Crystal	Symmetry	Theory	12 component of the elastic stiffness tensor in Voigt notation [GPa]
Li-Sc-Ir-Pd compound Li$_3$Sc$_6$Ir$_2$Pd	Cmcm	ML-r2SCAN	53